These calculated values have been blurred a little, so none is exact

When S on the O site paired with a missing O atom in monoclinic HfO2 (space group P21/c) is calculated with approximate HSE06 (remark: a level of S_O–v_O may be missing), the energy gain upon S_O(-1) + v_O(-1) → S_O–v_O(-2) is 0.53 eV.
When F on O's site next to Hf on Al's site in alpha-Al2O3 (space group R-3c) is calculated with approximate HSE06, the fixed-charge binding energy for F_O(+1) + Hf_Al(+1) → F_O–Hf_Al(+2) is -0.79 eV.